Surrogate-model predictions

compound; space group; system; theory; remark; result
sphalerite zinc selenide; -; tin-carbon pair (Sn_{Zn}–C_{Zn}); ML-DFT-HSE06; -; association energy for (C_{Zn}-Sn_{Zn}) (q = +2) formed from C_{Zn} (q = 0) + Sn_{Zn} (q = +2) (energy released on pairing) 0.67 eV
monoclinic InGaZnO4 (IGZO); P2/m; vacancy-boron pair (V_{In}–B_{Ga}), atomically ordered alloy; estimated DFT-HSE06; -; association energy for (B_{Ga}-V_{In}) (q = -2) formed from B_{Ga} (q = 0) + V_{In} (q = -2) (energy released on pairing) 0.4 eV
α-quartz silica; P3221; copper-arsenic pair (Cu_{i}–As_{O}); estimated DFT-HSE06; -; association energy for Fermi level at the valence band maximum (energy released on pairing) -1.67 eV
wurtzite aluminum nitride; -; yttrium-iron pair (Y_{Al}–Fe_{Al}); ML-DFT-HSE06; -; association energy for (Fe_{Al}-Y_{Al}) (q = +1) formed from Fe_{Al} (q = +1) + Y_{Al} (q = 0) (energy released on pairing) 0.23 eV
monoclinic hafnium oxide; -; chromium-tungsten pair (Cr_{i}–W_{Hf}); ML-predicted DFT-HSE06; -; association energy for (W_{Hf}-Cr_{i}) (q = 0) formed from W_{Hf} (q = 0) + Cr_{i} (q = 0) (energy released on pairing) 0.62 eV
4H-silicon carbide; P63mc; silicon-vacancy-assisted migration of silicon-site nickel, charge state +2; ML-estimated DFT-HSE06; -; migration barrier 5.42 eV
diamond cubic Si; Fd-3m; interstitial Cu next to interstitial vanadium (V, which isn't a vacancy); surrogate DFT-HSE06; shallow levels aren't counted; trap level Et − Ev (+/2+) 0.48 eV
HfZrO4; Pc; Ga on Hf's site next to O on Zr's site, an ordered alloy; ML-estimated DFT-HSE06; -; association energy for Fermi level in the middle of the gap (energy released on pairing) 0.51 eV